Approximate values from a learned model for known or invented materials (not simulated directly):

| formula | space group | theory | modulus of elasticity in tension [GPa] |
|---|---|---|---|
| YLaIn2O6 | C2/c, No. 15 | ML-r²SCAN | 118 |